compound  space group  system  functional  Tr(κ<sub>L</sub>)/3 of the isotopically pure material at 300 K (BTE, r2SCAN functional) [W m-1 K-1]
Fr2SiS4  C2/m  temperature: 300  ML-r2SCAN+rVV10  0.73